Estimated by a model fitted to DFT

## LiO (0001) on ScN (100)
ML-predicted r2SCAN+rVV10 results
ideal work of separation (W_sep): 1.14 J m⁻²

## Nb5Se4 (110) on BaBr2 (100)
ML-predicted r2SCAN+rVV10 results
remark: this method failed a lab check: work of separation
ideal work of separation (W_sep): 0.4 J m⁻²

## Pnnm CaCl2(110) on Pnma LaScO3(111)
ML-predicted r2SCAN+rVV10 results
ideal work of separation (W_sep): 0.9 J m⁻²

## Y2BiO2 (101) on Pd3S (001)
ML-predicted r2SCAN+rVV10 results
ideal work of separation (W_sep): 1.85 J m⁻²

## Ti3B4 (001) on BiInO3 (100)
ML-predicted r2SCAN+rVV10 results
remark: this method failed a lab check: work of separation
ideal work of separation (W_sep): 2.97 J m⁻²

## ErMg (111) on Tl (0001)
ML-predicted r2SCAN+rVV10 results
ideal work of separation (W_sep): 1.92 J m⁻²

## ZnAl2O4 (110) on NaBr (110)
ML-predicted r2SCAN+rVV10 results
ideal work of separation (W_sep): 0.71 J m⁻²

## Ru (0001) on Si (111)
ML-predicted r2SCAN+rVV10 results
remark: this method failed a lab check: work of separation
ideal work of separation (W_sep): 4.28 J m⁻²

## YZn (110) on NdPdBi (110)
ML-predicted r2SCAN+rVV10 results
remark: this method failed a lab check: work of separation
ideal work of separation (W_sep): 2.1 J m⁻²

## Ta2Se (001) on CaTiO3 (010)
ML-predicted r2SCAN+rVV10 results
remark: this method failed a lab check: work of separation
ideal work of separation (W_sep): 0.44 J m⁻²

## I4/mcm Ta2Ni(110) on P3121 AlPO4(0001)
ML-predicted r2SCAN+rVV10 results
remark: this method failed a lab check: work of separation
ideal work of separation (W_sep): 2.85 J m⁻²

## ZnSiN2 (010) on KMgF3 (110)
ML-predicted r2SCAN+rVV10 results
ideal work of separation (W_sep): 0.82 J m⁻²